Estimated by a model fitted to DFT

Task: estimate the ML-r2SCAN+rVV10 result for cubic Ca3PN(110) covered by tetragonal NbAs(101) (remark: this method failed a lab check: work of separation).
Answer: work of separation per unit area 1.23 J/m²